## ordered BeTe₀.₆Se₀.₄ (#5)
ML-r2SCAN results
remark: without LO-TO splitting
highest Γ-point phonon frequency: 556 1/cm

## KScF₄ (#12)
ML-r2SCAN results
remark: without LO-TO splitting
highest Γ-point phonon frequency: 563 1/cm